Rough figures, taken from calculations and perturbed at random

[approximate r2SCAN] cubic MgO (space group Fm-3m), Cr_i diffusion, rock-salt, charge state +3, unpaired electrons: 3 (remark: 1 of the search's elastic bands or relaxations gave no result, which could hide a lower path; In r2SCAN a form with the displaced host atom further from the guest, or the host further rearranged, lies up to 0.8 eV below the lowest compact form): migration barrier (in all three dimensions) = 0.82 eV
[approximate HSE06] monoclinic HfO2 (space group P21/c), Mg on Hf's site next to S on O's site: transition level below conduction band (0/-2) = 3.44 eV
[approximate HSE06] hexagonal GaN, Ca–Mn complex (Ca_Ga–Mn_Ga): binding energy (positive if they attract) (Fermi level at the conduction band's bottom) = -0.48 eV
[approximate HSE06] alpha-SnO (space group P4/nmm), Ga-on-Sn substitution: transition level above valence band (0/-1) = 0.5 eV